Compound	Symmetry	Method	First-order pressure coefficient of the electronic gap [meV/GPa]
ZnVW₂O₆	C2/c, monoclinic	ML-r²SCAN+U	-3
Ba₂GeTe₂S₂	P2₁/m, monoclinic	ML-r²SCAN+rVV10	-103
Ag₃ScF₆	P6₃22, hexagonal	ML-r2SCAN meta-GGA	-25
SnGeSe2	Pnma	ML-r²SCAN+rVV10	-116
rubidium chromate (Rb₂CrO₄)	Cmcm, orthorhombic	ML-r2SCAN meta-GGA	-4
SrCaTaInO₅	C2, monoclinic	ML-r²SCAN+U	-119
ZnOF₂	P1, triclinic	ML-r²SCAN+U	-25
Sn3MoO6	P21/c	ML-r2SCAN meta-GGA	-80